tetragonal PrZnAsO(102) surface in P4/nmm, No. 129 / ML-r2SCAN+rVV10 / surface energy: 0.94 J/m²
BSCl in Pca21, (010) surface / ML-r2SCAN+rVV10 / surface energy: 0.13 J/m²
monoclinic Zr₄CoRh₃(013) surface in Pm, No. 6 / ML-r2SCAN / surface energy: 1.85 J/m²
triclinic Gd₂₇MgIr₁₇(011̄) surface in P1, No. 1 / ML-r2SCAN / surface energy: 1.06 J/m²
rhombohedral CoZn(101̄7) surface in R3̄m, No. 166 / ML-r2SCAN / surface energy: 1.66 J/m²
Mn2RuSn in F-43m, (331) surface / ML-r2SCAN / surface energy: 1.45 J/m²
KBa7(O2)8 in I4mm, (110) surface / ML-PBEsol / surface energy: 0.38 J/m²
tetragonal V₃Co₂Ga(100) surface in P4/mmm, No. 123 / ML-r2SCAN / surface energy: 2.53 J/m²
rhombohedral IrSnF₆(101̄1) surface in R3̄, No. 148 / ML-r2SCAN / surface energy: 0.27 J/m²
cubic Mg₃InN(110) surface in Pm3̄m, No. 221 / ML-r2SCAN / surface energy: 1.03 J/m²
rhombohedral GdAu₃Al₇(112̄0) surface in R3̄c, No. 167 / ML-r2SCAN / surface energy: 1.42 J/m²
orthorhombic La₄Zn₃ZrSi₄B₁₂(010) surface in C222, No. 21 / ML-r2SCAN / surface energy: 1.21 J/m²
tetragonal KAlSe₂(312) surface in I4̄2d, No. 122 / ML-r2SCAN+rVV10 / surface energy: 0.56 J/m²
NbCuSi in Pnma, (310) surface / ML-r2SCAN / surface energy: 2.24 J/m²
orthorhombic Au₃Ga(211) surface in Cmce, No. 64 / ML-r2SCAN / surface energy: 0.77 J/m²
Gd3Ti6Ru2O9 in P-6m2, (11-21) surface / ML-r2SCAN / surface energy: 1.45 J/m²